Estimates, from a fitted model

For each compound: ML-estimated C44 [GPa]; ML-estimated melting point [kelvin]; ML-estimated thermal conductivity κ [W/(cm K)]; ML-estimated rigidity modulus [GPa]
Fe₁.₀₁Co₂.₉₉ is 123 1700 1.1 78
Sb₄.₃Mo₃Te₂.₇ is 69 1500 0.031 56
RbSrF₃ is 16.3 1400 0.024 21.8
F is 1.66 78 0.023 3.52
Fe₁₇Ge₃₁ is 56 1100 0.052 74
Ta0.01Ti0.99C0.91 is 179 3300 0.44 194
K₀.₁Na₀.₉SmTe₂ is 18.7 1500 0.014 18.0
LaTl₂.₉₉Sn₀.₀₁ is 25.6 1300 0.26 19.3
LuNi2B2N is 71 1900 0.22 87
Ni₄₃.₂B₁₀.₈Mn₂₃Ga₂₃ is 84 1300 0.13 66
Mn0.95Tc0.05 is 110 1500 0.049 79
BiAlBaBrCl₇ is 9.2 660 0.0039 8.0
K3Mg4Fe5F21 is 35.4 1200 0.023 35.5
Tb₂Se₃ is 36.1 1900 0.014 34.3
Mn₁.₃Nb₁.₇ is 72 1800 0.19 80
AlCo3 is 102 1500 0.46 64
LaHgPd is 30.9 1300 0.13 24.3
V₀.₉Mn₂.₁B₂ is 194 2000 0.28 159
BaS₉Si₄ is 18.9 1200 0.012 17.5
NbVAs is 96 2100 0.13 89
CoHf₂GeB₂ is 148 2200 0.15 133
Zr0.81Ce0.19O2 is 70 2300 0.040 80
Cu₂SiO₄ is 49.3 1500 0.054 54